Machine-learning estimates, not calculations

compound, system, theory, result
monoclinic HfO2, W_Hf-Mn_i complex, ML-predicted HSE06, binding energy (positive if they attract) (W_Hf(+2) + Mn_i(+2) → W_Hf–Mn_i(+4)) -0.61 eV
4H-SiC, Bi_C-v_C complex, ML-estimated HSE06, binding energy (positive if they attract) (Fermi level at the conduction band's bottom) 2.4 eV